Surrogate-model predictions

crystal & theory & remark & work of separation [J m-2] \\
\hline
Fddd RuAl2(001) on Pnma SnSe(100) & ML-predicted r2SCAN+rVV10 & - & 1.17 \\
film of FeNi$_{3}$ (100) [Pm-3m] on NaYS$_{2}$ (10-14) [R-3m] & ML-predicted r2SCAN+rVV10 & this method failed a lab check: work of separation & 1.53 \\
film of Cu$_{3}$VSe$_{4}$ (100) [P-43m] on ZnSb (100) [Pbca] & ML-predicted r2SCAN+rVV10 & - & 0.57 \\
C2/m NbAs2(20-1) on R-3 CrI3(0001) & ML-predicted r2SCAN+rVV10 & this method failed a lab check: work of separation & 0.4 \\
film of V (110) [Im-3m] on BaCu$_{2}$Se$_{2}$ (001) [Pnma] & ML-predicted r2SCAN+rVV10 & this method failed a lab check: work of separation & 3.26 \\
film of SrRuO$_{3}$ (010) [Pnma] on PtSn (10-10) [P6$_{3}$/mmc] & ML-predicted r2SCAN+rVV10 & - & 1.46 \\
Fm-3m Ir(100) on Fm-3m ScSe(100) & ML-predicted r2SCAN+rVV10 & - & 3.44 \\
film of NiSi$_{2}$ (111) [Fm-3m] on MgCu$_{2}$ (111) [Fd-3m] & ML-predicted r2SCAN+rVV10 & - & 2.84 \\